Estimates for ideal, clean interfaces

We ran ML-r2SCAN+rVV10 on Au(001) on Ti2N(111) (anti-rutile structure) (remark: this method has passed no lab check, and failed one on pairs that react) and found that its separation work is 2.86 J/m2.
When Os(0001) on IrO2(100) (rutile structure) is calculated with ML-r2SCAN+rVV10 (remark: this method has passed no lab check, and failed one on pairs that react), the separation work is 3.24 J/m2.
We ran ML-r2SCAN+rVV10 on I-42d magnesium germanium arsenide (110) with an I4/mmm titanium hydride (101) overlayer (remark: this method failed a lab check: work of separation) and found that its ideal work of separation (W_sep) is 1.2 J/m2.
When P-3m1 Cs2PtC2 (10-10) with a C2/m HgCdO2 (11-1) overlayer is calculated with ML-r2SCAN+rVV10, the ideal work of separation (W_sep) is 0.54 J/m2.
When P6_3/mmc cobalt (10-10) with a Pm-3m LaMg (100) overlayer is calculated with ML-r2SCAN+rVV10, the ideal work of separation (W_sep) is 3.48 J/m2.
When R-3 magnesium titanate (01-12) with a Pna2_1 magnesium silicon nitride (010) overlayer is calculated with ML-r2SCAN+rVV10, the ideal work of separation (W_sep) is 3.29 J/m2.
We ran ML-r2SCAN+rVV10 on R-3m nickel bromide (0001) with a Pm-3m PrMg (111) overlayer (remark: this method failed a lab check: work of separation) and found that its ideal work of separation (W_sep) is 1.08 J/m2.
When Pna21 BeSiN2(010) on Pmn21 AgCd2GaS4(100) is calculated with ML-r2SCAN+rVV10, the ideal work of separation (W_sep) is 1.23 J/m2.
We ran ML-r2SCAN+rVV10 on P-4m2 Si3Ge (112) [diamond structure (110)] with a P4_32_12 copper(I) sulfide (100) overlayer and found that its ideal work of separation (W_sep) is 1.15 J/m2.
We ran ML-r2SCAN+rVV10 on P-62m tantalum nitride (10-10) with a Pm-3m VIr3 (110) overlayer and found that its ideal work of separation (W_sep) is 4.94 J/m2.
We ran ML-r2SCAN+rVV10 on P6_3/mmc zirconium (0001) with a P4/mmm SrNb4O6 (001) overlayer and found that its ideal work of separation (W_sep) is 2.28 J/m2.
When P63/mmc Cr2AlC(10-10) on Cmme Pb2OClF(001) is calculated with ML-r2SCAN+rVV10 (remark: this method failed a lab check: work of separation), the ideal work of separation (W_sep) is 0.75 J/m2.
When R-3m cesium dichloroiodide (12-32) with an I4_1/amd tin (110) overlayer is calculated with ML-r2SCAN+rVV10 (remark: this method failed a lab check: work of separation), the ideal work of separation (W_sep) is 0.26 J/m2.
We ran ML-r2SCAN+rVV10 on Fd-3m NdMg2 (110) with a Pm-3m MgAu (110) overlayer and found that its ideal work of separation (W_sep) is 1.84 J/m2.
When P-3m1 lanthanum oxysulfide (0001) with an Im-3m lithium (100) overlayer is calculated with ML-r2SCAN+rVV10 (remark: this method failed a lab check: work of separation), the ideal work of separation (W_sep) is 0.9 J/m2.
We ran ML-r2SCAN+rVV10 on lead (001) on top of anti-CdI2-type diniobium carbide (0001) (remark: this method has passed no lab check, and failed one on pairs that react) and found that its separation work is 2.56 J/m2.
When Fd-3m bismuth ruthenate (100) with a Cmcm nickel monoboride (110) overlayer is calculated with ML-r2SCAN+rVV10, the ideal work of separation (W_sep) is 1.78 J/m2.
When P4_2/mnm V8N (100) with an Im-3m cesium (111) overlayer is calculated with ML-r2SCAN+rVV10, the ideal work of separation (W_sep) is 0.8 J/m2.
When P-42_1m barium triselenide (001) with a P6_3mc Ru7B3 (10-10) overlayer is calculated with ML-r2SCAN+rVV10 (remark: this method failed a lab check: work of separation), the ideal work of separation (W_sep) is 2.2 J/m2.
We ran ML-r2SCAN+rVV10 on Pm-3m LiTl (110) with a P6_3/mmc neodymium (0001) overlayer and found that its ideal work of separation (W_sep) is 1.55 J/m2.
We ran ML-r2SCAN+rVV10 on Cmc21 BaZnF4(010) on I-42d CuAlTe2(110) and found that its ideal work of separation (W_sep) is 0.65 J/m2.
When Cmce Ga(111) on P21 Te2O5(10-1) is calculated with ML-r2SCAN+rVV10 (remark: this method failed a lab check: work of separation), the ideal work of separation (W_sep) is 1.95 J/m2.
When Pb(111) on Si-ended La2SiO5(010) (X1 oxyorthosilicate structure) is calculated with ML-r2SCAN+rVV10 (remark: this method failed a lab check: a work of adhesion's change between two substrates), the separation work is 0.44 J/m2.
We ran ML-r2SCAN+rVV10 on P6/mmm YCu5 (11-21) with a Pm-3m lanthanum tristannide (110) overlayer and found that its ideal work of separation (W_sep) is 2.25 J/m2.
We ran ML-r2SCAN+rVV10 on F-43m silver iodide (110) with a Pm-3m ErMg (111) overlayer (remark: this method failed a lab check: work of separation) and found that its ideal work of separation (W_sep) is 1.93 J/m2.
We ran ML-r2SCAN+rVV10 on Fm-3m cadmium fluoride (110) with a Pm-3n Nb3Au (100) overlayer (remark: this method failed a lab check: work of separation) and found that its ideal work of separation (W_sep) is 2.35 J/m2.
We ran ML-r2SCAN+rVV10 on P63/mmc Ru(0001) on P-6m2 LiPd(10-10) and found that its ideal work of separation (W_sep) is 3.68 J/m2.
We ran ML-r2SCAN+rVV10 on Fd-3m YRh2 (110) with a P6_3/mmc V2GaC (0001) overlayer and found that its ideal work of separation (W_sep) is 4.55 J/m2.
When Pnna tin tungstate (010) with an I4/mcm Mo5Ge3 (101) overlayer is calculated with ML-r2SCAN+rVV10 (remark: this method failed a lab check: work of separation), the ideal work of separation (W_sep) is 1.63 J/m2.
We ran ML-r2SCAN+rVV10 on P-3m1 lanthanum oxide (0001) with a P2_1/m Ta2Se3 (10-1) overlayer (remark: this method failed a lab check: work of separation) and found that its ideal work of separation (W_sep) is 0.57 J/m2.
When Pnma dinickel silicide (001) with an I4/mcm titanium diantimonide (112) overlayer is calculated with ML-r2SCAN+rVV10, the ideal work of separation (W_sep) is 2.36 J/m2.
When I4/mcm tribarium silicate (001) with a Fm-3m zirconium nitride (100) overlayer is calculated with ML-r2SCAN+rVV10 (remark: this method failed a lab check: work of separation), the ideal work of separation (W_sep) is 1.15 J/m2.